Estimates for ideal, clean interfaces

| crystal | functional | remark | work of separation W_sep [J m⁻²] |
|---|---|---|---|
| Pd(111) on Ti-ended Ti3AlC2(0001) (312 MAX structure) | estimated r²SCAN+rVV10 | this method has passed no lab check, and failed one on pairs that react | 5.59 |
| AlB2-type YSi₂ (10-10)/perovskite KMgH₃ (100) | estimated r²SCAN+rVV10 | this method failed a lab check: work of separation | 0.47 |
| Fm-3m NiSi2(111) on C2/m NbSb2(10-1) | estimated r²SCAN+rVV10 | - | 1.34 |
| rhombohedral PdCoO₂ (01-15)/tetragonal CuAu (001) | estimated r²SCAN+rVV10 | - | 3.02 |